Task: estimate the ML-r2SCAN+rVV10 with HSE06 band edges result for an I4/mmm NbPd3(001)/Cmc2_1 Si2N2O(110) stack (remark: this method failed a lab check).
Answer: φ_Bn 3.68 eV

Q: What does ML-r2SCAN+rVV10 with HSE06 band edges give for P42/n Hf3Ge(100) on I4/mmm Ca4Bi2O(001) (remark: this method failed a lab check)?
A: The φ_Bn is 0.46 eV.